Approximate values from a learned model for real and hypothetical materials:

crystal & space group & functional & electronic part of the relative permittivity (ε$_{el}$) \\
\hline
Mg$_2$SiBi$_2$Te$_6$ & I$\bar{4}$2m & ML-r2SCAN and r2SCAN+rVV10 & 13.8 \\